Surrogate-model predictions

Crystal & Functional & Remark & Result \\
\hline
Pm-3m ScPt(110) on Pnma CaZrO3(001) & ML-r2SCAN+rVV10 & this method failed a lab check: work of separation & separation work 1.96 J/m^2 \\
Pb(111) on NbN(001) (rock salt structure) & ML-r2SCAN+rVV10 & this method has passed no lab check, and failed one on pairs that react & ideal work of separation (W$_{sep}$) 1.04 J/m^2 \\
Pd$_2$Ge (11$\bar{2}$1) [P$\bar{6}$2m] on a ZrRh$_3$ (111) [Pm$\bar{3}$m] substrate & ML-r2SCAN+rVV10 & - & separation work 3.73 J/m^2 \\
NdTe (100) [Fm$\bar{3}$m] on a PtGe$_2$ (010) [Pnnm] substrate & ML-r2SCAN+rVV10 & - & separation work 1.39 J/m^2 \\
CaH$_2$ (001) [Pnma] on a CaIn$_2$P$_2$ (0001) [P6$_3$/mmc] substrate & ML-r2SCAN+rVV10 & - & separation work 1.06 J/m^2 \\
Ta$_3$Al$_2$C (110) [P4$_1$32] on a RuAl (110) [Pm$\bar{3}$m] substrate & ML-r2SCAN+rVV10 & - & separation work 4.26 J/m^2 \\
BaMoO$_3$ (111) [Pm$\bar{3}$m] on an YOF (0001) [R$\bar{3}$m] substrate & ML-r2SCAN+rVV10 & this method failed a lab check: work of separation & separation work 0.88 J/m^2 \\
Fm-3m NdTe(100) on Fm-3m Rb2SnCl6(100) & ML-r2SCAN+rVV10 & this method failed a lab check: work of separation & separation work 0.28 J/m^2 \\
Ce(001) on NbC(001) (rock salt structure) & ML-r2SCAN+rVV10 & this method has passed no lab check, and failed one on pairs that react & ideal work of separation (W$_{sep}$) 2.37 J/m^2 \\
MnTiO$_3$ (01$\bar{1}$2) [R$\bar{3}$] on a Ta$_3$N$_5$ (110) [Cmcm] substrate & ML-r2SCAN+rVV10 & - & separation work 1.66 J/m^2 \\
PdSi (011) [Pnma] on a ZrMo$_2$ (100) [Fd$\bar{3}$m] substrate & ML-r2SCAN+rVV10 & - & separation work 4.36 J/m^2 \\
SrTl (110) [Pm$\bar{3}$m] on a Ti$_3$AlC (100) [Pm$\bar{3}$m] substrate & ML-r2SCAN+rVV10 & - & separation work 1.78 J/m^2 \\
MnPt (101) [P4/mmm] on a Ti (10$\bar{1}$0) [P6$_3$/mmc] substrate & ML-r2SCAN+rVV10 & - & separation work 4.51 J/m^2 \\
Pm-3m Ti3InN(100) on P63/mmc Zr(10-11) & ML-r2SCAN+rVV10 & - & separation work 3.75 J/m^2 \\
MnPt (001) [P4/mmm] on a Gd$_3$BiO$_3$ (100) [C2/m] substrate & ML-r2SCAN+rVV10 & this method failed a lab check: work of separation & separation work 2.29 J/m^2 \\
BiOI (001) [P4/nmm] on an InGaP$_2$ (100) [P$\bar{4}$m2] [zincblende (110)] substrate & ML-r2SCAN+rVV10 & - & separation work 0.27 J/m^2 \\
HfTe$_3$ (001) [P2$_1$/m] on a Ba$_2$PdF$_6$ (100) [Cmce] substrate & ML-r2SCAN+rVV10 & this method failed a lab check: work of separation & separation work 0.15 J/m^2 \\
Ir (110) [Fm$\bar{3}$m] on a Rb$_2$PtC$_2$ (10$\bar{1}$0) [P$\bar{3}$m1] substrate & ML-r2SCAN+rVV10 & this method failed a lab check: work of separation & separation work 0.85 J/m^2 \\
Nb$_4$O$_5$ (201) [P4$_2$/nmc] on a NiSi$_2$ (111) [Fm$\bar{3}$m] substrate & ML-r2SCAN+rVV10 & - & separation work 1.74 J/m^2 \\
MoSi$_2$ (001) [I4/mmm] on a ScAl$_3$ (110) [Pm$\bar{3}$m] substrate & ML-r2SCAN+rVV10 & - & separation work 2.81 J/m^2 \\
R-3m PdCoO2(01-12) on F-43m CdS(100) & ML-r2SCAN+rVV10 & this method failed a lab check: work of separation & separation work 1.27 J/m^2 \\
Pb(111) on Ti2N(111) (anti-rutile structure) & ML-r2SCAN+rVV10 & this method has passed no lab check, and failed one on pairs that react & ideal work of separation (W$_{sep}$) 1.63 J/m^2 \\
Na (110)/ThO$_2$ (110) & ML-r2SCAN+rVV10 & this method failed a lab check: a work of adhesion's change between two substrates & ideal work of separation (W$_{sep}$) 0.53 J/m^2 \\
I4/mcm W2B(101) on Pnma Co2Si(101) & ML-r2SCAN+rVV10 & - & separation work 5.68 J/m^2 \\
Nb$_3$B$_4$ (101) [Immm] on a Pt (110) [Fm$\bar{3}$m] substrate & ML-r2SCAN+rVV10 & - & separation work 5.42 J/m^2 \\
La (111)/WO$_2$ (111) & ML-r2SCAN+rVV10 & this method has passed no lab check, and failed one on pairs that react & ideal work of separation (W$_{sep}$) 2.19 J/m^2 \\
PdCoO$_2$ (01$\bar{1}$2) [R$\bar{3}$m] on a HfC (100) [Fm$\bar{3}$m] substrate & ML-r2SCAN+rVV10 & - & separation work 1.54 J/m^2 \\
MgAu (110) [Pm$\bar{3}$m] on an InGaP$_2$ (112) [P$\bar{4}$m2] [zincblende (110)] substrate & ML-r2SCAN+rVV10 & this method failed a lab check: work of separation & separation work 1.28 J/m^2 \\
HfS$_2$ (0001) [P$\bar{3}$m1] on a Li$_3$N (10$\bar{1}$0) [P6/mmm] substrate & ML-r2SCAN+rVV10 & - & separation work 0.62 J/m^2 \\
NdPt$_2$ (110) [Fd$\bar{3}$m] on a Si$_3$Ge (112) [P$\bar{4}$m2] [diamond structure (110)] substrate & ML-r2SCAN+rVV10 & this method failed a lab check: work of separation & separation work 3.26 J/m^2 \\
CoSi$_2$ (111) [Fm$\bar{3}$m] on a BP (100) [F$\bar{4}$3m] substrate & ML-r2SCAN+rVV10 & this method failed a lab check: work of separation & separation work 2.54 J/m^2 \\
ZrW$_2$ (100) [Fd$\bar{3}$m] on a TiPtGe (100) [F$\bar{4}$3m] substrate & ML-r2SCAN+rVV10 & this method failed a lab check: work of separation & separation work 4.35 J/m^2 \\